Values estimated by a neural network for known or invented materials.

With ML-r²SCAN, we obtain for crystalline TaWN2 on amorphous Al2O3 (remark: a learned potential made the glass; this method failed a lab check) an effective metal work function of 4.8 eV.
With ML-r2SCAN+rVV10, we obtain for KIn$_3$Al$_4$S$_8$ [P1] a bulk modulus of 29 GPa.
Calculations on the (010) surface of MgVF4 [Cmmm] (from the bulk band edges) with ML-r2SCAN+U yield an ionisation energy of 4.8 eV.
With ML-r²SCAN, we obtain for CsRbTl$_2$Te$_4$ [I422] a mean κ$_{lat}$ at room temperature with no phonon–isotope scattering (r2SCAN phonon BTE) of 0.5 W/(m K).
Calculations on ErAs on Si(001), with segregated P with ML-r²SCAN yield an interfacial energy per unit area (γ$_{int}$) of 1.1 J/m².
With ML-r²SCAN, we obtain for fluorine in silver at 550 K an intergranular segregation free energy of -0.6 eV.
With ML-r2SCAN+rVV10 with HSE06 band edges, we obtain for the rutile-structured SnO$_2$ (100)/CoAl (110) interface an n-type SBH of -0.5 eV.
Calculations on Si$_{0.4}$Al$_{0.33}$Ta$_{0.27}$O$_x$N$_y$ glass (N/(N+O) = 0.21) with ML-r²SCAN (remark: a learned potential made the glass) yield a formation energy per atom of -2.5 eV per atom.
With ML-r2SCAN+rVV10, we obtain for the cubic perovskite-structured SrMoO$_3$ (110)/Pb (111) interface (remark: this method failed a lab check) a separation work of 0.8 J/m².
Calculations on Mg$_2$PdAu$_6$ [C2/m] with ML-r²SCAN yield a plasma frequency of 6.3 eV.
With ML-r²SCAN, we obtain for MnRe$_4$Ir$_5$ [P4/mmm] an enthalpy of formation of -0.2 eV per atom.
With ML-r²SCAN, we obtain for ZrCo$_4$Bi$_4$Sb$_3$ [I$\bar{4}$2m] (remark: without LO-TO splitting) a highest-frequency Γ mode without LO–TO splitting of 238 1/cm.
With ML-r²SCAN, we obtain for Ba$_2$Pt$_8$Ge [Amm2] a plasma frequency of 3.1 eV.
Calculations on a (102)-oriented surface of chalcopyrite BeGeP$_2$ with an ML model of the study of adsorption in HSE06 (starting from r2SCAN+rVV10's structures) yield an energy of adsorption of CO from the Heyd–Scuseria–Ernzerhof (HSE06) functional of -0.7 eV.
With ML-r²SCAN, we obtain for Cu3P8Pd28Au [Cmmm] a bulk modulus of 175 GPa.
Calculations on CsB$_5$O$_8$ [P2$_1$/c] with ML-r²SCAN (remark: without LO-TO splitting) yield a highest-frequency Γ mode without LO–TO splitting of 1548 1/cm.
With an ML model of a dielectric-dependent hybrid with spin–orbit coupling, we obtain for the SrGeO$_3$–KTa$_x$Nb$_{1-x}$O$_3$ (x = 0.75) heterointerface grown on AgNbO$_3$(001) (remark: this method failed a lab check) a valence-band offset (SrGeO$_3$ minus KTa$_{0.75}$Nb$_{0.25}$O$_3$) of 0.4 eV.
With ML-r2SCAN+rVV10, we obtain for La$_{14}$GeC$_8$ [P6/mmm] a shear modulus of elasticity of 20 GPa.
With ML-r2SCAN+rVV10, we obtain for MnAsS$_3$ [C2/m] a bulk modulus of 31 GPa.
With ML-r2SCAN+rVV10, we obtain for P$\bar{6}$m2 NbN (10$\bar{1}$0)/Fdd2 Ag$_2$O$_3$ (010), fit 2 (remark: this method failed a lab check) an ideal work of separation (W$_{sep}$) of 2.6 J/m².
With ML-HSE06 with spin–orbit coupling, we obtain for the AlAs$_{1-x}$Sb$_x$ (x = 0.6875)–GaAs$_{1-x}$Sb$_x$ (x = 0.125) heterointerface grown on GaAs(001) (remark: this method failed a lab check) a conduction-band offset (GaAs$_{0.875}$Sb$_{0.125}$ minus AlAs$_{0.3125}$Sb$_{0.6875}$) of 0.0 eV.
With ML-r2SCAN+rVV10, we obtain for Cmcm CaAg (001)/P4$_2$/mnm RuO$_2$ (100), fit 2 (remark: this method failed a lab check) an ideal work of separation (W$_{sep}$) of 3.0 J/m².
Calculations on a (010)-oriented surface of KNaMgO$_2$ [C2/c] (from the bulk band edges) with ML-r²SCAN yield an ionisation energy of 3.3 eV.
With ML-HSE06, we obtain for the (010) surface of FeAsSe [P21/c] (from the bulk band edges) an ionisation energy of 5.6 eV.
With ML-r2SCAN with HSE06 band edges, we obtain for an YSb contact on ZnO (10$\bar{1}$0) (remark: this method failed a lab check) an n-type SBH of -0.2 eV.
With ML-r2SCAN on a learned potential's paths, we obtain for Ni$_{\mathrm{i}}$ migration in PtNi$_3$ [P6$_3$/mmc] (path: the easiest) an activation barrier for hopping of 0.3 eV.
Calculations on I4$_1$md NbP (101)/P$\bar{4}$m2 Si$_3$Ge (210) [diamond structure (310)] with ML-r2SCAN+rVV10 (remark: this method failed a lab check) yield an ideal work of separation (W$_{sep}$) of 2.5 J/m².
With an ML model of the study of a defect (r2SCAN, against HSE06's band edges), we obtain for interstitial H in CdSe [F-43m] (remark: further charges may be stable) a mid-gap defect formation energy in the most favourable chemical-potential limit of 1.3 eV.
With ML-r2SCAN with HSE06 band edges, we obtain for a silicon atom occupying a platinum lattice site (Si$_{\mathrm{Pt}}$) in Sr$_3$PtF$_{10}$ [Cmcm] (in the growth that favours it most) (remark: further charges may be stable) a midgap formation energy of 1.1 eV.
With ML-r2SCAN+rVV10 with HSE06 band edges, we obtain for P63/mmc NbSe2(0001) on F-43m ZnTe(110) (remark: this method failed a lab check) an n-type SBH of 1.9 eV.
Calculations on GaSe monolayer in contact with PdTe$_2$ with ML-r2SCAN+rVV10 with HSE06 band edges (remark: this method failed a lab check) yield an n-type SBH of 1.3 eV.
With ML-r2SCAN+rVV10, we obtain for a neutral Li vacancy in LiGdTe2 [P3m1] (Li-rich) an E$_{form}$ of 2.5 eV.